Estimated by a model fitted to DFT

When Sn migration by the interstitial mechanism in In2O3 (Ia-3) (bixbyite, charge +2) is calculated with ML-predicted r²SCAN, the migration barrier is 1.41 eV. When migration of the Ta interstitial in θ-aluminium oxide (C2/m) (net charge +5) is calculated with estimated r²SCAN, the migration barrier is 2.27 eV.